Estimated by a model fitted to DFT

Q: What does surrogate HSE06 give for Ga-site Li paired with Ga-site Y (Li_Ga–Y_Ga) in wurtzite gallium nitride?
A: The E_b (> 0 is attractive) for Li_Ga• + Y_Ga× ⇌ (Li_Ga–Y_Ga)• is 0.41 eV.

Q: What does ML-HSE06 give for La-site C paired with La-site C (C_La–C_La) in hexagonal lanthanum oxide (space group P-3m1, #164)?
A: The E_b (> 0 is attractive) for C_La′ + C_La• ⇌ (C_La–C_La)× is 2.23 eV.

Q: What does surrogate HSE06 give for diffusion of interstitial Nb in rhombohedral lithium tantalate (doubly positive)?
A: The migration barrier is 2.5 eV.

Q: What does estimated HSE06 give for the O vacancy paired with a Fe interstitial defect (V_O–Feᵢ) in θ-alumina?
A: The E_b (> 0 is attractive) for neutral pair from neutral constituents is 0.9 eV.

Task: estimate the ML-HSE06 result for Sn on Ga's site next to interstitial F in β-Ga2O3 (space group C2/m).
Answer: E_b (> 0 is attractive) for Sn_Ga• + Fᵢ′ ⇌ (Sn_Ga–Fᵢ)× 0.63 eV

Task: estimate the ML-HSE06 result for In-site Mg paired with O-site Si (Mg_In–Si_O) in c-indium oxide.
Answer: E_b (> 0 is attractive) for Mg_In′ + Si_O•••••• ⇌ (Mg_In–Si_O)••••• 3.72 eV

Task: estimate the ML-estimated HSE06 result for O-site Cl paired with a F interstitial defect (Cl_O–Fᵢ) in wurtzite zinc oxide (space group P6₃mc, #186).
Answer: E_b (> 0 is attractive) for E_F at midgap 0.76 eV

Task: estimate the surrogate HSE06 result for Zr-site Si paired with a F interstitial defect (Si_Zr–Fᵢ) in HfZrO₄ (HZO) (space group Pc, #7) (ordered alloy) (remark: shallow levels aren't counted).
Answer: trap level E_t − E_v (+2/+1) 0.57 eV

Q: What does ML-estimated HSE06 give for B-site Cd paired with a H interstitial defect (Cd_B–Hᵢ) in h-boron nitride (space group P6₃/mmc, #194) (remark: shallow levels aren't counted)?
A: The trap level E_t − E_v (+1/0) is 0.42 eV.

Q: What does surrogate HSE06 give for Au at a substitutional site paired with Cl at a substitutional site (Au_Si–Cl_Si) in diamond cubic silicon (space group Fd-3m, #227) (remark: shallow levels aren't counted)?
A: The trap level E_t − E_v (+1/0) is 0.64 eV.

Task: estimate the estimated HSE06 result for W migration by the interstitial mechanism in YF3 (space group Pnma) (orthorhombic, charge +6).
Answer: migration barrier 2.75 eV

Q: What does ML-estimated r²SCAN give for the Ta–vacancy pair moving on the Si sublattice in 4H-silicon carbide (doubly negative)?
A: The migration barrier is 3.42 eV.